Al₃Mn₄Sc₆Ba₂SbO₂₄ (P1̄) was studied in ML-r2SCAN, where its minimum lattice thermal conductivity equals 1.67 W/mK. Within ML-r2SCAN, AlF₃ (Cmmm) is found to have a minimum lattice thermal conductivity of 1.87 W/mK. Within ML-r2SCAN+U+rVV10, CrVTlCs₂Cl₈ (P3) is found to have a minimum lattice thermal conductivity of 0.351 W/mK. Within ML-r2SCAN+U, MgInRhP₂O₈F₂ (P1̄) is found to have a minimum lattice thermal conductivity of 1.41 W/mK.